# Approximate values from a learned model for possibly hypothetical materials (not first-principles results)

rhombohedral ZnInAsTe (R3m, no. 160), at 300 K by ML-r²SCAN+rVV10 -> monoisotopic lattice thermal conductivity 12.5 W/(m·K)
ScNi2Ga on Ga2AsSb(001) by ML-r²SCAN with HSE06 band edges (remark: this method failed a lab check) -> ΦBn -0.14 eV